# Neural-network predictions for possibly hypothetical materials (not first-principles results)

ScGa3 on Ga2AsSb(001) was studied in ML-r2SCAN with HSE06 band edges (remark: this method failed a lab check), where its Schottky barrier to the conduction band equals -0.06 eV. MoNi3 deposited on InAlAs2 (001) was studied in ML-r2SCAN with HSE06 band edges (remark: this method failed a lab check), where its Schottky barrier to the conduction band equals 0.64 eV. VB2 deposited on Ga2AsP (110) was studied in ML-r2SCAN with HSE06 band edges (remark: this method failed a lab check), where its Schottky barrier to the conduction band equals 0.91 eV. Within ML-r2SCAN with HSE06 band edges, TaGe2 deposited on CdS (0001) (remark: this method failed a lab check) is found to have a Schottky barrier to the conduction band of 0.01 eV. Within ML-r2SCAN with HSE06 band edges, HfRh3 deposited on ZnO (0001) (remark: this method failed a lab check) is found to have a Schottky barrier to the conduction band of -0.64 eV. Within ML-r2SCAN with HSE06 band edges, V3B2 deposited on diamond (111) (remark: this method failed a lab check) is found to have a Schottky barrier to the conduction band of 4.05 eV. Gd3Si5 deposited on Ge (100) was studied in ML-r2SCAN with HSE06 band edges (remark: this method failed a lab check; 4f levels left out), where its Schottky barrier to the conduction band equals 0.27 eV. LaH2 deposited on Ga2AsP (001) was studied in ML-r2SCAN with HSE06 band edges (remark: this method failed a lab check), where its Schottky barrier to the conduction band equals 0.72 eV. Ca5Au3 deposited on GaSb (100) was studied in ML-r2SCAN with HSE06 band edges (remark: this method failed a lab check), where its Schottky barrier to the conduction band equals 0.03 eV. Within ML-r2SCAN with HSE06 band edges, Sc5Si3 deposited on Ga2AsSb (001) (remark: this method failed a lab check) is found to have a Schottky barrier to the conduction band of -0.04 eV. Within ML-r2SCAN with HSE06 band edges, Nb3Au2 deposited on SiGe (100) (remark: this method failed a lab check) is found to have a Schottky barrier to the conduction band of 0.58 eV. Within ML-r2SCAN with HSE06 band edges, MoNi3 deposited on H-terminated diamond (100) (remark: this method failed a lab check) is found to have a Schottky barrier to the conduction band of 4.86 eV. Within ML-r2SCAN with HSE06 band edges, PtGe2 deposited on AlN (0001) (remark: this method failed a lab check) is found to have a Schottky barrier to the conduction band of 2.79 eV. Pt3Zn deposited on diamond (110) was studied in ML-r2SCAN with HSE06 band edges (remark: this method failed a lab check), where its Schottky barrier to the conduction band equals 4.16 eV. Within ML-r2SCAN with HSE06 band edges, TaPt3 deposited on GaP (100) (remark: this method failed a lab check) is found to have a Schottky barrier to the conduction band of 1.17 eV. OsO2 deposited on β-Ga2O3 (-201) was studied in ML-r2SCAN with HSE06 band edges (remark: this method failed a lab check), where its Schottky barrier to the conduction band equals 1.43 eV. Within ML-r2SCAN with HSE06 band edges, V3Rh deposited on Si (111) (remark: this method failed a lab check) is found to have a Schottky barrier to the conduction band of 0.52 eV. WC deposited on O-terminated diamond (111) was studied in ML-r2SCAN with HSE06 band edges (remark: this method failed a lab check), where its Schottky barrier to the conduction band equals 3.13 eV. ZrNi2Si2 deposited on N-terminated diamond (110) was studied in ML-r2SCAN with HSE06 band edges (remark: this method failed a lab check), where its Schottky barrier to the conduction band equals 2.53 eV. IrO2 deposited on 3C-SiC (110) was studied in ML-r2SCAN with HSE06 band edges (remark: this method failed a lab check), where its Schottky barrier to the conduction band equals 1.07 eV. Within ML-r2SCAN with HSE06 band edges, PtTe2 deposited on ZnO (10-10) (remark: this method failed a lab check) is found to have a Schottky barrier to the conduction band of 0.50 eV. Within ML-r2SCAN with HSE06 band edges, ScNiGa2 on H-terminated diamond(111) (remark: this method failed a lab check) is found to have a Schottky barrier to the conduction band of 4.65 eV. Ag3In deposited on AlGaAs2 (001) was studied in ML-r2SCAN with HSE06 band edges (remark: this method failed a lab check), where its Schottky barrier to the conduction band equals 1.15 eV. HfGa3 on Si(110), with segregated W was studied in ML-r2SCAN with HSE06 band edges (remark: this method failed a lab check), where its Schottky barrier to the conduction band equals 0.45 eV. Ru2Si deposited on 3C-SiC (110) was studied in ML-r2SCAN with HSE06 band edges (remark: this method failed a lab check), where its Schottky barrier to the conduction band equals 0.65 eV. Within ML-r2SCAN with HSE06 band edges, ZrMo2 on Ge(001) (remark: this method failed a lab check) is found to have a Schottky barrier to the conduction band of 0.43 eV. Within ML-r2SCAN with HSE06 band edges, ReB2 deposited on SiGe (110) (remark: this method failed a lab check) is found to have a Schottky barrier to the conduction band of 0.58 eV. Within ML-r2SCAN with HSE06 band edges, V3Si deposited on F-terminated diamond (111) (remark: this method failed a lab check) is found to have a Schottky barrier to the conduction band of 0.63 eV. Within ML-r2SCAN with HSE06 band edges, Ni2In3 deposited on c-BN (001) (remark: this method failed a lab check) is found to have a Schottky barrier to the conduction band of 3.18 eV. Within ML-r2SCAN with HSE06 band edges, MoP deposited on 4H-SiC (0001) (remark: this method failed a lab check) is found to have a Schottky barrier to the conduction band of 0.89 eV. Within ML-r2SCAN with HSE06 band edges, Ti3SiC2 deposited on c-BN (110) (remark: this method failed a lab check) is found to have a Schottky barrier to the conduction band of 3.29 eV. MgRh deposited on InAlP2 (001) was studied in ML-r2SCAN with HSE06 band edges (remark: this method failed a lab check), where its Schottky barrier to the conduction band equals 1.08 eV.